Estimates from a network trained on simulations for real and hypothetical materials (not simulated directly):

ML-r2SCAN+rVV10 run on amorphous Zr11Si65Te24 (remark: a learned potential made the glass) finished: E_form = -0.01 eV atom⁻¹